Crystal, Space group, System, Functional, Remark, Formation energy for EF in the middle of the band gap [eV]
ordered Mg0.25Zn0.75Se, "I-42m, #121", "Zn on the Mg site (ZnMg), in the growth regime where the defect forms most readily", ML-r2SCAN+rVV10 with HSE06 band edges, further charges may be stable, -0.07
Ga4SbAs3, P-43m, "Sn on Ga's site, in the growth that favours it most", ML-r2SCAN+rVV10 with HSE06 band edges, further charges may be stable, 0.39
MgB2C2, "P-3m1, #164", "Mg on the B site (MgB), in the growth regime where the defect forms most readily", ML-r2SCAN with HSE06 band edges, further charges may be stable, 4.04
Cu2MgGeSe2S2, Pmn21, "P on S's site, in the growth that favours it most", ML-r2SCAN with HSE06 band edges, further charges may be stable, 1.18